Properties predicted by machine learning for materials that may not exist (not simulated directly):

When amorphous Nb54Al28La18 oxide is calculated with ML-r2SCAN meta-GGA (remark: a learned potential made the glass), the total dielectric constant (electronic + ionic) is 18.7.
We ran ML-r2SCAN meta-GGA on amorphous tantalum-silicon-selenium (17 at.% Ta, 45 at.% Si and 38 at.% Se) (remark: a learned potential made the glass) and found that its total dielectric constant (electronic + ionic) is 11.9.
We ran ML-r2SCAN meta-GGA on amorphous Ga83Sn12W5 oxide (remark: a learned potential made the glass) and found that its total dielectric constant (electronic + ionic) is 11.9.
We ran ML-r2SCAN meta-GGA on amorphous strontium-tellurium (37 at.% Sr and 63 at.% Te) (remark: a learned potential made the glass) and found that its total dielectric constant (electronic + ionic) is 18.4.
When amorphous Si97Al3 oxynitride with 85% N is calculated with ML-r2SCAN meta-GGA (remark: a learned potential made the glass), the total dielectric constant (electronic + ionic) is 8.0.
We ran ML-r2SCAN meta-GGA on amorphous Hf/Sr-doped ZrO2 (10 cation % Hf and 9 cation % Sr) (remark: a learned potential made the glass) and found that its total dielectric constant (electronic + ionic) is 22.3.
We ran ML-r2SCAN meta-GGA on amorphous Zr43Si32Ti25 oxide (remark: a learned potential made the glass) and found that its total dielectric constant (electronic + ionic) is 14.9.
When amorphous Al-Lu-Si-O (cation ratio Al:Lu:Si = 66:30:4) is calculated with ML-r2SCAN meta-GGA (remark: a learned potential made the glass), the total dielectric constant (electronic + ionic) is 10.2.
When amorphous silver-germanium-antimony (46 at.% Ag, 27 at.% Ge and 27 at.% Sb) is calculated with ML-r2SCAN meta-GGA (remark: a learned potential made the glass), the total dielectric constant (electronic + ionic) is 28.6.
We ran ML-r2SCAN meta-GGA on amorphous Mo56Ba44 oxide (remark: a learned potential made the glass) and found that its total dielectric constant (electronic + ionic) is 12.1.
When amorphous zirconium-oxygen-hydrogen (59 at.% Zr, 11 at.% O and 30 at.% H, density 2.255 g/cm³) is calculated with ML-r2SCAN meta-GGA (remark: a learned potential made the glass), the total dielectric constant (electronic + ionic) is 17.1.
When amorphous Sn-Al-O (cation ratio Sn:Al = 65:35) is calculated with ML-r2SCAN meta-GGA (remark: a learned potential made the glass), the total dielectric constant (electronic + ionic) is 12.9.
When amorphous Y/Al-doped HfO2 (8 cation % Y and 8 cation % Al) is calculated with ML-r2SCAN meta-GGA (remark: a learned potential made the glass), the total dielectric constant (electronic + ionic) is 18.5.
When amorphous Si-Ba-Zr-O (cation ratio Si:Ba:Zr = 47:36:17) is calculated with ML-r2SCAN meta-GGA (remark: a learned potential made the glass), the total dielectric constant (electronic + ionic) is 11.0.
We ran ML-r2SCAN meta-GGA on amorphous Zr57Bi28Ti10B5 oxide (remark: a learned potential made the glass) and found that its total dielectric constant (electronic + ionic) is 24.4.
When amorphous In-Ga-Sn-Zn-O (cation ratio In:Ga:Sn:Zn = 48:38:10:4) is calculated with ML-r2SCAN meta-GGA (remark: a learned potential made the glass), the total dielectric constant (electronic + ionic) is 14.4.
We ran ML-r2SCAN meta-GGA on amorphous As28Se46Te20S6 (remark: a learned potential made the glass) and found that its total dielectric constant (electronic + ionic) is 14.8.
When amorphous (Zr0.65Si0.35)O2 is calculated with ML-r2SCAN meta-GGA (remark: a learned potential made the glass), the total dielectric constant (electronic + ionic) is 14.5.
We ran ML-r2SCAN meta-GGA on amorphous Zr45P43As12 oxide (remark: a learned potential made the glass) and found that its total dielectric constant (electronic + ionic) is 10.4.
When amorphous Ge18As5Se77 is calculated with ML-r2SCAN meta-GGA (remark: a learned potential made the glass), the total dielectric constant (electronic + ionic) is 8.1.
When amorphous (Zr0.78Ti0.22)O2 is calculated with ML-r2SCAN meta-GGA (remark: a learned potential made the glass), the total dielectric constant (electronic + ionic) is 25.0.
We ran ML-r2SCAN meta-GGA on amorphous Hf32.2Al4.8O46N17 (remark: a learned potential made the glass) and found that its total dielectric constant (electronic + ionic) is 21.1.
When amorphous Ti-P-O (cation ratio Ti:P = 65:35) is calculated with ML-r2SCAN meta-GGA (remark: a learned potential made the glass), the total dielectric constant (electronic + ionic) is 15.7.
We ran ML-r2SCAN meta-GGA on amorphous Ti-Te-Nb-O (cation ratio Ti:Te:Nb = 73:20:7) (remark: a learned potential made the glass) and found that its total dielectric constant (electronic + ionic) is 28.0.